Predictions of a model fitted to DFT for known or invented materials.

* MgHfPdZn (F4̄3m): ML-r²SCAN hydrostatic bulk modulus 117 GPa
* Ti₂Nb₂Sn₂CO (C2/c): ML-r²SCAN C33 228 GPa
* Sr₃CaZrO₆ (R3̄c): ML-r²SCAN+U DOS-weighted average phonon frequency ωav 275 1/cm
* NaSr₄CaZn₄As₇ (P1̄), arsenic vacancy (V_As): ML-DD-RSH-CAM (remark: further charges may be stable) charge-state transition level (0/-1) under the CBM 0.14 eV
* Ag2In2SeS3 (C2), interstitial H, in the growth that favours it most: ML-r²SCAN+rVV10 with HSE06 band edges (remark: further charges may be stable) defect formation energy at the valence band maximum (q = 0) 1.72 eV
* Co₇Si₄ (P6̄m2): ML-r²SCAN C12 171 GPa
* NiPd₃ (I4/mmm): ML-r²SCAN reflectance at 550 nm 69.4 %
* Sr2Zn3S8 (C2/m): ML-r²SCAN+U cV(298 K) 0.475 J/g·K